Estimated by a model fitted to DFT

Crystal & Space group & Case & Functional & Result \\
\hline
diamond cubic Si & Fd-3m & Br on Si's site next to Sn on Si's site & surrogate HSE06 & binding energy of the complex (energy cost of separating the pair) for ($\mathrm{Br_{Si}}$–$\mathrm{Sn_{Si}}$)$^{+}$ from $\mathrm{Br_{Si}}^{+}$ + $\mathrm{Sn_{Si}}^{0}$ 0.39 eV \\
InGaZnO$_4$ & P2/m & ($\mathrm{Zn_{Ga}}$ + $\mathrm{P_{In}}$) complex, ordered alloy structure & ML-predicted HSE06 & binding energy of the complex (energy cost of separating the pair) for ($\mathrm{P_{In}}$–$\mathrm{Zn_{Ga}}$)$^{+}$ from $\mathrm{P_{In}}^{2+}$ + $\mathrm{Zn_{Ga}}^{-}$ 0.77 eV \\
HfZrO$_4$ & Pc & ($\mathrm{W_{Hf}}$ + $\mathrm{Ti_{Zr}}$) complex, ordered alloy structure & ML-estimated HSE06 & binding energy of the complex (energy cost of separating the pair) for ($\mathrm{Ti_{Zr}}$–$\mathrm{W_{Hf}}$)$^{0}$ from $\mathrm{Ti_{Zr}}^{0}$ + $\mathrm{W_{Hf}}^{0}$ 0.13 eV \\
baddeleyite-type HfO$_2$ & - & ($\mathrm{K_{i}}$ + $\mathrm{N_{O}}$) complex & surrogate HSE06 & binding energy of the complex (energy cost of separating the pair) for E$_F$ at midgap 0.37 eV \\
alpha-Al$_2$O$_3$ & R-3c & ($\mathrm{S_{O}}$ + $\mathrm{Ca_{Al}}$) complex & ML-predicted HSE06 & binding energy of the complex (energy cost of separating the pair) for ($\mathrm{Ca_{Al}}$–$\mathrm{S_{O}}$)$^{-}$ from $\mathrm{Ca_{Al}}^{-}$ + $\mathrm{S_{O}}^{0}$ 0.15 eV \\
wurtzite GaN & - & ($\mathrm{Ti_{Ga}}$ + $\mathrm{F_{N}}$) complex & ML-predicted HSE06 & binding energy of the complex (energy cost of separating the pair) for ($\mathrm{F_{N}}$–$\mathrm{Ti_{Ga}}$)$^{0}$ from $\mathrm{F_{N}}^{0}$ + $\mathrm{Ti_{Ga}}^{0}$ 0.62 eV \\
ZB GaAs & - & ($\mathrm{F_{As}}$ + $\mathrm{Be_{Ga}}$) complex & ML-HSE06 & binding energy of the complex (energy cost of separating the pair) for neutral pair from neutral constituents 1.45 eV \\